Machine-learning estimates, not calculations

{"formula": "indium phosphide (InP)", "case": "As_In–V_In", "xc": "surrogate HSE06", "remark": "shallow levels aren't counted", "(+/0) thermodynamic transition level above the valence band edge [eV]": 0.26}
{"formula": "monoclinic HfO2", "sg": "P21/c", "case": "interstitial H next to interstitial vanadium (V, which isn't a vacancy)", "xc": "estimated HSE06", "remark": "shallow levels aren't counted", "(4+/3+) thermodynamic transition level above the valence band edge [eV]": 2.3}
{"formula": "m-zirconium dioxide", "case": "Ga_Zr–V_Zr", "xc": "ML-HSE06", "remark": "shallow levels aren't counted", "(−/3−) thermodynamic transition level above the valence band edge [eV]": 2.08}
{"formula": "corundum (aluminum oxide)", "case": "N_O–Co_i", "xc": "estimated HSE06", "remark": "shallow levels aren't counted", "(0/−) thermodynamic transition level above the valence band edge [eV]": 7.3}
{"formula": "cuprite copper(I) oxide", "sg": "Pn-3m", "case": "migration of the As interstitial, charge state +1", "xc": "surrogate r2SCAN", "migration barrier [eV]": 0.58}
{"formula": "ZnTe", "sg": "F-43m", "case": "B on Zn's site next to P on Te's site", "xc": "ML-HSE06", "E_b for n-type limit, E_F = E_c (positive = bound) [eV]": 0.14}
{"formula": "β-Si3N4", "sg": "P63/m", "case": "C on N's site next to Nb on Si's site", "xc": "ML-estimated HSE06", "E_b for neutral pair from neutral constituents (positive = bound) [eV]": 2.36}
{"formula": "monoclinic gallium(III) oxide", "case": "W_Ga–V_Ga", "xc": "ML-HSE06", "remark": "shallow levels aren't counted", "(+/0) thermodynamic transition level above the valence band edge [eV]": 1.28}
{"formula": "hexagonal boron nitride", "sg": "P63/mmc", "case": "migration of the Ge interstitial, charge state +1", "xc": "ML-predicted r2SCAN", "migration barrier [eV]": 0.25}
{"formula": "4H-silicon carbide", "sg": "P63mc", "case": "Bi_Si–N_i", "xc": "surrogate HSE06", "E_b for Bi_Si⁻ + N_i⁻ ⇌ (Bi_Si-N_i)²⁻ (positive = bound) [eV]": -0.01}
{"formula": "bixbyite In2O3", "sg": "Ia-3", "case": "Li on In's site next to interstitial Be", "xc": "ML-estimated HSE06", "E_b for neutral pair from neutral constituents (positive = bound) [eV]": 5.83}
{"formula": "sphalerite (zinc sulphide)", "case": "Mo_Zn–V_Zn", "xc": "ML-predicted HSE06", "remark": "shallow levels aren't counted", "(2+/0) thermodynamic transition level above the valence band edge [eV]": 0.19}
{"formula": "rutile tin dioxide", "sg": "P42/mnm", "case": "migration of the Pd interstitial, charge state 0", "xc": "surrogate HSE06", "migration barrier [eV]": 0.35}
{"formula": "zinc oxide (ZnO)", "case": "V_Zn–F_i", "xc": "estimated HSE06", "E_b for V_Zn⁰ + F_i⁰ ⇌ (V_Zn-F_i)⁰ (positive = bound) [eV]": 2.05}
{"formula": "HZO (HfZrO4)", "sg": "Pc", "case": "Ca_Hf–Sc_Hf, compositionally ordered alloy", "xc": "ML-estimated HSE06", "E_b for Ca_Hf²⁻ + Sc_Hf⁻ ⇌ (Ca_Hf-Sc_Hf)³⁻ (positive = bound) [eV]": -0.28}
{"formula": "ZnSe", "sg": "F-43m", "case": "Zr migration by the vacancy mechanism, zinc-blende, on Zn's site, paired with a vacancy of Zn, charge -2", "xc": "estimated HSE06", "migration barrier [eV]": 1.69}
{"formula": "wurtzite beryllium oxide", "sg": "P63mc", "case": "vacancy-assisted diffusion of substitutional S on O sites, charge state 0", "xc": "estimated HSE06", "migration barrier [eV]": 5.71}
{"formula": "germanium (Ge)", "case": "Be_Ge–C_i", "xc": "ML-estimated HSE06", "remark": "shallow levels aren't counted", "(0/−) thermodynamic transition level above the valence band edge [eV]": 0.34}
{"formula": "gallium nitride (GaN)", "case": "Ni_Ga–Na_i", "xc": "estimated HSE06", "E_b for Ni_Ga⁻ + Na_i⁺ ⇌ (Ni_Ga-Na_i)⁰ (positive = bound) [eV]": 0.66}
{"formula": "hafnium silicate (HfSiO4)", "sg": "I41/amd", "case": "Sc_Si–H_i", "xc": "ML-predicted HSE06", "E_b for p-type limit, E_F = E_v (positive = bound) [eV]": 0.25}
{"formula": "cubic calcium fluoride", "case": "N_F–Zr_Ca", "xc": "surrogate HSE06", "remark": "shallow levels aren't counted", "(4+/3+) thermodynamic transition level above the valence band edge [eV]": 1.53}
{"formula": "alpha-quartz silica", "case": "P_O–Sn_Si", "xc": "ML-HSE06", "E_b for p-type limit, E_F = E_v (positive = bound) [eV]": 3.46}
{"formula": "Si2N2O", "sg": "Cmc21", "case": "Mg on Si's site next to Mg on Si's site", "xc": "ML-estimated HSE06", "E_b for E_F = E_v + E_g/2 (positive = bound) [eV]": -1.96}
{"formula": "gallium arsenide (GaAs)", "case": "migration of the Pd interstitial, charge state 0", "xc": "ML-predicted r2SCAN", "migration barrier [eV]": 0.35}
{"formula": "rhombohedral LAO", "sg": "R-3c", "case": "Ga_O–Se_O", "xc": "ML-predicted HSE06", "E_b for neutral pair from neutral constituents (positive = bound) [eV]": 0.8}
{"formula": "garnet YAG", "sg": "Ia-3d", "case": "migration of the W interstitial, charge state +2", "xc": "surrogate HSE06", "migration barrier [eV]": 1.37}
{"formula": "cubic diamond (carbon)", "case": "Ag_C–Cr_i", "xc": "ML-estimated HSE06", "E_b for p-type limit, E_F = E_v (positive = bound) [eV]": 2.43}
{"formula": "CuAu-I ordered InGaAs2", "case": "Ti_Ga–Zn_Ga, compositionally ordered alloy", "xc": "ML-HSE06", "E_b for Ti_Ga⁺ + Zn_Ga⁻ ⇌ (Ti_Ga-Zn_Ga)⁰ (positive = bound) [eV]": 0.28}
{"formula": "rutile GeO2", "sg": "P42/mnm", "case": "Mg on Ge's site next to S on O's site", "xc": "ML-predicted HSE06", "E_b for Mg_Ge⁰ + S_O⁰ ⇌ (Mg_Ge-S_O)⁰ (positive = bound) [eV]": 2.18}
{"formula": "ceria (cerium dioxide)", "case": "Ga_Ce–K_i", "xc": "ML-predicted HSE06", "remark": "shallow levels aren't counted", "(+/0) thermodynamic transition level above the valence band edge [eV]": 0.74}
{"formula": "anatase (titanium dioxide)", "case": "Hf_Ti–Y_Ti", "xc": "estimated HSE06", "E_b for neutral pair from neutral constituents (positive = bound) [eV]": -0.06}
{"formula": "molybdenite (molybdenum disulphide)", "sg": "P63/mmc", "case": "Mg_Mo–V_S", "xc": "ML-predicted HSE06", "remark": "shallow levels aren't counted", "(−/2−) thermodynamic transition level above the valence band edge [eV]": 0.93}